Calculated results with some random noise added

| compound | symmetry | system | method | remark | result |
|---|---|---|---|---|---|
| zinc-blende ZnSe | - | substitutional In on the Zn sublattice next to a V_Zn vacancy | approximate HSE06 | - | complex binding energy with E_F at mid-gap 0.84 eV |
| sinoite (Si2N2O) | - | boron at a silicon site paired with a hydrogen atom at an interstitial site | approximate HSE06 | B_Si–H_i(-2) is lower with its parts further apart | stabilization energy of the pair in B_Si(-1) + H_i(-1) → B_Si–H_i(-2) -0.85 eV |
| diamond cubic Si | Fd-3m | Bi_Si-C_Si pair | approximate HSE06 | - | charge-neutral pair binding energy 0.69 eV |
| β-Ga2O3 | C2/m | one C atom in place of a host O atom paired with Be on the Ga sublattice at nearest-neighbour distance | approximate HSE06 | - | binding energy for E_F pinned at the conduction band's bottom -1.45 eV |
| monoclinic ZrO2 | - | nearest-neighbor pair of a F interstitial and interstitial F | approximate HSE06 | F_i can rearrange into a lower defect | pair binding energy at total charge -2 -0.17 eV |
| wurtzite AlN | - | C_N-Zn_Al pair | approximate HSE06 | C_N–Zn_Al(+3) has rearranged away from the named sites | binding energy of the +3 complex 2.98 eV |
| β-Si3N4 | - | substitutional B on the Si sublattice beside B replacing a Si atom | approximate HSE06 | the host may rearrange around B_Si–B_Si(0) | binding energy in the neutral charge state 1.01 eV |
| zinc-blende BAs | - | substitutional C on the As sublattice next to Si replacing a B atom | approximate HSE06 | - | equilibrium binding energy at the conduction band's bottom 1.9 eV |
| bulk 2H-MoS2 | - | Se_S substitutional defect adjacent to Cl on the S sublattice | approximate HSE06 | - | binding energy evaluated at mid-gap -0.12 eV |
| wurtzite GaN | P63mc | complex of an empty Ga lattice site and the C-on-Ga substitution at nearest-neighbour separation | approximate HSE06 | - | defect-pair binding energy for C_Ga(+1) + v_Ga(0) → C_Ga–v_Ga(+1) 1.15 eV |
| alpha-Al2O3 | R-3c | C_Al-Ti_Al pair | approximate HSE06 | C_Al–Ti_Al(0) has rearranged away from the named sites | stabilization energy of the pair in C_Al(0) + Ti_Al(0) → C_Al–Ti_Al(0) 1.09 eV |
| zinc-blende GaSb | - | Be on the Ga sublattice and a single Be atom replacing Ga side by side | approximate HSE06 | - | Fermi-level-dependent binding energy at the valence band's top -0.38 eV |
| BN | F-43m | nearest-neighbor pair of a H atom at an interstitial site and a vacant N site | approximate HSE06 | the atom fills the vacancy; v_N–H_i can rearrange into a lower defect; v_N can rearrange into a lower defect | binding energy (positive if they attract) (Fermi level at mid-gap) 3.44 eV |
| crystalline InGaZnO4, with Ga and Zn ordered in rows | - | Si substituting for Ga beside Li on the Zn site | approximate HSE06 | - | binding energy of the 0 complex 0.46 eV |
| 4H-SiC | - | single F interstitial immediately neighbouring Be occupying one Si site | approximate HSE06 | Be_Si–F_i can rearrange into a lower defect | complex binding energy, Be_Si(-2) + F_i(+1) → Be_Si–F_i(-1) 3.12 eV |
| quartz-type GeO2 | - | Al_Ge-H_i pair | approximate HSE06 | - | binding energy in the neutral charge state 4.85 eV |
| α-quartz SiO2 | P3221 | Si vacancy next to a Li atom at an interstitial site | approximate HSE06 | the atom fills the vacancy; v_Si–Li_i(-3) may not be converged; v_Si(-4) may not be converged; the host may rearrange around Li_i(-1) | binding energy for E_F pinned at the conduction band's bottom 3.58 eV |
| monoclinic HfO2 | - | Y-on-Hf substitution next to Ti substituting for Hf | approximate HSE06 | - | binding energy (positive if they attract) (Ti_Hf(0) + Y_Hf(-1) → Ti_Hf–Y_Hf(-1)) 0.51 eV |
| zinc-blende GaAs | F-43m | Cu_Ga-Ga_As complex | approximate HSE06 | Cu_Ga–Ga_As can rearrange into a lower defect | binding energy with pair and constituents neutral 1.41 eV |
| diamond-cubic Ge | - | B at a site normally held by Ge and the N_Ge substitutional defect side by side | approximate HSE06 | - | binding energy (positive if they attract) (B_Ge(-1) + N_Ge(-1) + e⁻ → B_Ge–N_Ge(-3)) -0.54 eV |
| CaF2 | Fm-3m | nearest-neighbour pair of the F_i defect and interstitial F | approximate HSE06 | - | binding energy at E_F = the conduction band's bottom -0.31 eV |
| zinc-blende InP | - | Mg on In's site next to Zn on In's site | approximate HSE06 | - | binding energy (positive if they attract) (Mg_In(-1) + Zn_In(-1) → Mg_In–Zn_In(-2)) -0.17 eV |
| cubic In2O3 | - | complex of a Sn_In substitution and substitutional zirconium on the indium sublattice | approximate HSE06 | - | neutral binding energy -0.35 eV |
| zinc-blende GaP | - | vacancy on the P sublattice next to the Mg_Ga substitutional defect | approximate HSE06 | v_P can rearrange into a lower defect | charge-conserving binding energy for Mg_Ga(-1) + v_P(-2) → Mg_Ga–v_P(-3) -0.13 eV |